Task: estimate the ML-r2SCAN meta-GGA result for (Ge,Sn)Ox-inserted amorphous SiO2/HfO2 (inserted cations: 75% Ge, 25% Sn) (remark: a learned potential made the glass; this method failed a lab check; the HfO2 is largely crystalline).
Answer: threshold shift -0.081 V

Task: estimate the ML-r2SCAN meta-GGA result for (Sn,Tl)Ox-inserted amorphous SiO2/HfO2 (inserted cations: 75% Sn, 25% Tl) (remark: a learned potential made the glass; this method failed a lab check; the HfO2 is largely crystalline).
Answer: threshold shift -0.335 V

Task: estimate the ML-r2SCAN meta-GGA result for (Eu,Ba)Ox-inserted amorphous SiO2/HfO2 (inserted cations: 75% Eu, 25% Ba) (remark: a learned potential made the glass; this method failed a lab check; the HfO2 is largely crystalline).
Answer: threshold shift -0.707 V

Task: estimate the ML-r2SCAN meta-GGA result for (Dy,Gd)Ox-inserted amorphous SiO2/HfO2 (inserted cations: 75% Dy, 25% Gd) (remark: a learned potential made the glass; this method failed a lab check; the HfO2 is largely crystalline).
Answer: threshold shift -0.401 V

Task: estimate the ML-r2SCAN meta-GGA result for (V,Mo)Ox-inserted amorphous SiO2/HfO2 (inserted cations: 50% V, 50% Mo) (remark: a learned potential made the glass; this method failed a lab check; the HfO2 is largely crystalline).
Answer: threshold shift -0.240 V

Q: What does ML-r2SCAN meta-GGA give for amorphous SiO2/HfO2 with a mixed-oxide dipole layer (50% V, 50% Y, 3.6×10¹⁴ cations/cm²) (remark: a learned potential made the glass; this method failed a lab check; the HfO2 is largely crystalline)?
A: The threshold shift is -0.237 V.

Task: estimate the ML-r2SCAN meta-GGA result for a-SiO2/AgO_x/a-HfO2 (10.9×10¹⁴ Ag atoms/cm² in the interlayer) (remark: a learned potential made the glass; this method failed a lab check; the HfO2 is largely crystalline).
Answer: threshold shift -0.945 V

Q: What does ML-r2SCAN meta-GGA give for amorphous SiO2/HfO2 with an oxide layer of 75% Nb and 25% V (remark: a learned potential made the glass; this method failed a lab check; the HfO2 is largely crystalline)?
A: The threshold shift is -0.276 V.

Q: What does ML-r2SCAN meta-GGA give for (Rb,V)Ox-inserted amorphous SiO2/HfO2 (inserted cations: 75% Rb, 25% V) (remark: a learned potential made the glass; this method failed a lab check; the HfO2 is largely crystalline)?
A: The threshold shift is -1.610 V.

Task: estimate the ML-r2SCAN meta-GGA result for (Eu,Be)Ox-inserted amorphous SiO2/HfO2 (inserted cations: 75% Eu, 25% Be) (remark: a learned potential made the glass; this method failed a lab check; the HfO2 is largely crystalline).
Answer: threshold shift -0.345 V

Task: estimate the ML-r2SCAN meta-GGA result for amorphous SiO2/HfO2 with an oxide layer of 50% Ca and 50% V (remark: a learned potential made the glass; this method failed a lab check; the HfO2 is largely crystalline).
Answer: threshold shift -0.462 V

Q: What does ML-r2SCAN meta-GGA give for (Ce,Y)Ox-inserted amorphous SiO2/HfO2 (inserted cations: 50% Ce, 50% Y) (remark: a learned potential made the glass; this method failed a lab check; the HfO2 is largely crystalline)?
A: The threshold shift is -0.450 V.

Task: estimate the ML-r2SCAN meta-GGA result for (Mo,W)Ox-inserted amorphous SiO2/HfO2 (inserted cations: 75% Mo, 25% W) (remark: a learned potential made the glass; this method failed a lab check; the HfO2 is largely crystalline).
Answer: threshold shift -0.223 V

Q: What does ML-r2SCAN meta-GGA give for (Th,Ti)Ox-inserted amorphous SiO2/HfO2 (inserted cations: 75% Th, 25% Ti) (remark: a learned potential made the glass; this method failed a lab check; the HfO2 is largely crystalline)?
A: The threshold shift is -0.299 V.

Task: estimate the ML-r2SCAN meta-GGA result for (In,Ca)Ox-inserted amorphous SiO2/HfO2 (inserted cations: 75% In, 25% Ca) (remark: a learned potential made the glass; this method failed a lab check; the HfO2 is largely crystalline).
Answer: threshold shift -0.399 V

Q: What does ML-r2SCAN meta-GGA give for (Tb,Ga)Ox-inserted amorphous SiO2/HfO2 (inserted cations: 75% Tb, 25% Ga) (remark: a learned potential made the glass; this method failed a lab check; the HfO2 is largely crystalline)?
A: The threshold shift is -0.321 V.

Q: What does ML-r2SCAN meta-GGA give for (Be,Pa)Ox-inserted amorphous SiO2/HfO2 (inserted cations: 50% Be, 50% Pa) (remark: a learned potential made the glass; this method failed a lab check; the HfO2 is largely crystalline)?
A: The threshold shift is -0.064 V.

Task: estimate the ML-r2SCAN meta-GGA result for amorphous SiO2/HfO2 with an oxide layer of Cs, at 3.6×10¹⁴ cations/cm² (remark: a learned potential made the glass; this method failed a lab check; the HfO2 is largely crystalline).
Answer: threshold shift -2.185 V

Task: estimate the ML-r2SCAN meta-GGA result for (Eu,Ho)Ox-inserted amorphous SiO2/HfO2 (inserted cations: 50% Eu, 50% Ho) (remark: a learned potential made the glass; this method failed a lab check; the HfO2 is largely crystalline).
Answer: threshold shift -0.395 V

Task: estimate the ML-r2SCAN meta-GGA result for amorphous SiO2/HfO2 with an oxide layer of 75% Y and 25% Mo (remark: a learned potential made the glass; this method failed a lab check; the HfO2 is largely crystalline).
Answer: threshold shift -0.318 V

Q: What does ML-r2SCAN meta-GGA give for (Rb,Be)Ox-inserted amorphous SiO2/HfO2 (inserted cations: 75% Rb, 25% Be) (remark: a learned potential made the glass; this method failed a lab check; the HfO2 is largely crystalline)?
A: The threshold shift is -1.804 V.

Q: What does ML-r2SCAN meta-GGA give for amorphous SiO2/HfO2 with an oxide layer of 75% B and 25% Ge (remark: a learned potential made the glass; this method failed a lab check; the HfO2 is largely crystalline)?
A: The threshold shift is -0.151 V.

Q: What does ML-r2SCAN meta-GGA give for (Na,Ca)Ox-inserted amorphous SiO2/HfO2 (inserted cations: 50% Na, 50% Ca) (remark: a learned potential made the glass; this method failed a lab check; the HfO2 is largely crystalline)?
A: The threshold shift is -1.274 V.

Q: What does ML-r2SCAN meta-GGA give for (Li,Ge)Ox-inserted amorphous SiO2/HfO2 (inserted cations: 75% Li, 25% Ge) (remark: a learned potential made the glass; this method failed a lab check; the HfO2 is largely crystalline)?
A: The threshold shift is -0.713 V.

Task: estimate the ML-r2SCAN meta-GGA result for (Rb,Ge)Ox-inserted amorphous SiO2/HfO2 (inserted cations: 75% Rb, 25% Ge) (remark: a learned potential made the glass; this method failed a lab check; the HfO2 is largely crystalline).
Answer: threshold shift -1.631 V

Task: estimate the ML-r2SCAN meta-GGA result for (Ge,Nb)Ox-inserted amorphous SiO2/HfO2 (inserted cations: 75% Ge, 25% Nb) (remark: a learned potential made the glass; this method failed a lab check; the HfO2 is largely crystalline).
Answer: threshold shift -0.105 V

Task: estimate the ML-r2SCAN meta-GGA result for (Be,Tm)Ox-inserted amorphous SiO2/HfO2 (inserted cations: 50% Be, 50% Tm) (remark: a learned potential made the glass; this method failed a lab check; the HfO2 is largely crystalline).
Answer: threshold shift -0.133 V

Q: What does ML-r2SCAN meta-GGA give for (Ga,Ra)Ox-inserted amorphous SiO2/HfO2 (inserted cations: 75% Ga, 25% Ra) (remark: a learned potential made the glass; this method failed a lab check; the HfO2 is largely crystalline)?
A: The threshold shift is -0.373 V.

Task: estimate the ML-r2SCAN meta-GGA result for (Al,Na)Ox-inserted amorphous SiO2/HfO2 (inserted cations: 75% Al, 25% Na) (remark: a learned potential made the glass; this method failed a lab check; the HfO2 is largely crystalline).
Answer: threshold shift -0.460 V

Task: estimate the ML-r2SCAN meta-GGA result for (Ge,Ce)Ox-inserted amorphous SiO2/HfO2 (inserted cations: 75% Ge, 25% Ce) (remark: a learned potential made the glass; this method failed a lab check; the HfO2 is largely crystalline).
Answer: threshold shift -0.296 V

Q: What does ML-r2SCAN meta-GGA give for (Sc,Th)Ox-inserted amorphous SiO2/HfO2 (inserted cations: 75% Sc, 25% Th) (remark: a learned potential made the glass; this method failed a lab check; the HfO2 is largely crystalline)?
A: The threshold shift is -0.186 V.

Q: What does ML-r2SCAN meta-GGA give for (V,Al)Ox-inserted amorphous SiO2/HfO2 (inserted cations: 75% V, 25% Al) (remark: a learned potential made the glass; this method failed a lab check; the HfO2 is largely crystalline)?
A: The threshold shift is -0.069 V.